# Output of a DFT surrogate for materials that may not exist (not simulated directly)

At the ML-r²SCAN+rVV10 with HSE06 band edges level, a TiO2(112) (I4_1/amd)/hexagonal YCuO2(11-20) stack shows a VBM of TiO2 relative to YCuO2 of -2.1 eV.